Ta₂YB [P6₂22, no. 180] by ML-r2SCAN → Young's modulus 172 GPa